Surrogate-model predictions

Within ML-r2SCAN+rVV10, P-3m1 Sc2C(01-11) on I-42d AgGaS2(110) (remark: this method failed a lab check: work of separation) is found to have a separation work of 2.2 J/m^2.

Within ML-r2SCAN+rVV10, the Ti3Al (0001)/Mo (110) interface is found to have a separation work of 5.3 J/m^2.

Within ML-r2SCAN+rVV10, the CoGa (110)/MgWO4 (010) interface (remark: this method failed a lab check: work of separation) is found to have a separation work of 0.6 J/m^2.

Fd-3m LaRu2(110) on Cc Ga2Se3(010) was studied in ML-r2SCAN+rVV10 (remark: this method failed a lab check: work of separation), where its separation work equals 2.2 J/m^2.

Within ML-r2SCAN+rVV10, Cmcm SrSn(010) on Fm-3m Al(110) is found to have a separation work of 0.9 J/m^2.

the Sm (0001)/NbSi2 (0001) interface was studied in ML-r2SCAN+rVV10, where its separation work equals 3.1 J/m^2.

Within ML-r2SCAN+rVV10, the YB4 (100)/W2C (101) interface is found to have a separation work of 3.9 J/m^2.

the Rb2PbCl6 (111)/KDyS2 (0001) interface was studied in ML-r2SCAN+rVV10, where its separation work equals 0.5 J/m^2.

Within ML-r2SCAN+rVV10, the La2TiO5 (001)/perovskite CaSnO3 (001) interface is found to have a separation work of 1.8 J/m^2.

Within ML-r2SCAN+rVV10, Na (110) on top of Ta-terminated ε-Fe2N-structured Ta2N (0001) (remark: this method has passed no lab check, and failed one on pairs that react) is found to have an ideal work of separation (W_sep) of 1.6 J/m^2.

Within ML-r2SCAN+rVV10, Pc Ag2ZnSiS4(010) on I41/a CaMoO4(101) is found to have a separation work of 0.6 J/m^2.

the Sc5Si3 (10-10)/Ge (110) interface was studied in ML-r2SCAN+rVV10 (remark: this method failed a lab check: work of separation), where its separation work equals 2.8 J/m^2.

Within ML-r2SCAN+rVV10, the Ni3Sn4 (001)/Cr (100) interface is found to have a separation work of 3.5 J/m^2.

Within ML-r2SCAN+rVV10, the Nb3Pt (110)/Cu3Au (110) interface is found to have a separation work of 4.2 J/m^2.

Within ML-r2SCAN+rVV10, the FePt (101)/KAgO (110) interface (remark: this method failed a lab check: work of separation) is found to have a separation work of 0.6 J/m^2.

W (110) on top of wurtzite-structured GaN (10−10) was studied in ML-r2SCAN+rVV10 (remark: this method failed its lab check), where its ideal work of separation (W_sep) equals 3.4 J/m^2.

Fm-3m Cu(110) on P6/mmm NbAu2(11-20) was studied in ML-r2SCAN+rVV10, where its separation work equals 3.5 J/m^2.

the Cu3Au (110)/TmOI (001) interface was studied in ML-r2SCAN+rVV10 (remark: this method failed a lab check: work of separation), where its separation work equals 0.7 J/m^2.

Within ML-r2SCAN+rVV10, the Pd3Sn (100)/Ca (110) interface is found to have a separation work of 2.9 J/m^2.

Within ML-r2SCAN+rVV10, the WN (10-10)/LaOF (101) interface (remark: this method failed a lab check: work of separation) is found to have a separation work of 1.2 J/m^2.

the Mo5Si3 (101)/HfIr3 (111) interface was studied in ML-r2SCAN+rVV10, where its separation work equals 5.2 J/m^2.

Within ML-r2SCAN+rVV10, the CuAl2 (211)/TaN (10-11) [P-6m2] interface is found to have a separation work of 3.6 J/m^2.

Within ML-r2SCAN+rVV10, the Y2Ti2O7 (100)/RbI (100) interface is found to have a separation work of 0.6 J/m^2.

the SrTl (110)/KDyS2 (10-14) interface was studied in ML-r2SCAN+rVV10 (remark: this method failed a lab check: work of separation), where its separation work equals 0.9 J/m^2.